Surrogate-model predictions for materials that may not exist:

ML-r2SCAN+rVV10 run on Bi₄Te₃ (10-11) [R-3m] with an Ir₂P (110) [Fm-3m] overlayer (remark: this method failed a lab check) finished: ideal work of separation (W_sep) = 1.84 J m⁻²
ML-r2SCAN+rVV10 run on TiO₂ (101) [I4₁/amd] with a Mg₂Si (111) [Fm-3m] overlayer (remark: this method failed a lab check) finished: ideal work of separation (W_sep) = 0.98 J m⁻²
ML-r2SCAN+rVV10 run on Sb₂AsS₂ (20-1) [C2/m] with a ZnO (10-10) [P6₃mc] overlayer (remark: this method failed a lab check) finished: ideal work of separation (W_sep) = 0.67 J m⁻²
ML-r2SCAN+rVV10 run on Pm-3m LaAlO3(110) on Pbam Ca2SnO4(101) (remark: this method failed a lab check) finished: ideal work of separation (W_sep) = 1.45 J m⁻²
ML-r2SCAN+rVV10 run on Sr (10-11) [P6₃/mmc] with a SrSb₂O₆ (11-20) [P-31m] overlayer (remark: this method failed a lab check) finished: ideal work of separation (W_sep) = 3.86 J m⁻²
ML-r2SCAN+rVV10 run on CdP₂ (100) [Pna2₁] with a Fe (110) [Im-3m] overlayer, coincidence cell 2 (remark: this method failed a lab check) finished: ideal work of separation (W_sep) = 2.05 J m⁻²
ML-r2SCAN+rVV10 run on TiGa₃ (101) [I4/mmm] with a Fe (100) [Im-3m] overlayer (remark: this method failed a lab check) finished: ideal work of separation (W_sep) = 3.59 J m⁻²
ML-r2SCAN+rVV10 run on CuO₂ (101) [Pnnm] with a PtGe₂ (101) [Pnnm] overlayer (remark: this method failed a lab check) finished: ideal work of separation (W_sep) = 1.74 J m⁻²
ML-r2SCAN+rVV10 run on SiO₂ (100) [P4₃2₁2] with a Cd (0001) [P6₃/mmc] overlayer (remark: this method failed a lab check) finished: ideal work of separation (W_sep) = 1.61 J m⁻²
ML-r2SCAN+rVV10 run on I-42d CuGaS2(110) on Pnma La2TiO5(001) (remark: this method failed a lab check) finished: ideal work of separation (W_sep) = 1.28 J m⁻²
ML-r2SCAN+rVV10 run on Sr₃BiN (110) [Pm-3m] with a TmMg (110) [Pm-3m] overlayer (remark: this method failed a lab check) finished: ideal work of separation (W_sep) = 0.85 J m⁻²
ML-r2SCAN+rVV10 run on Fddd TiSi2(111) on F-43m InP(100), fit 2 (remark: this method failed a lab check) finished: ideal work of separation (W_sep) = 1.69 J m⁻²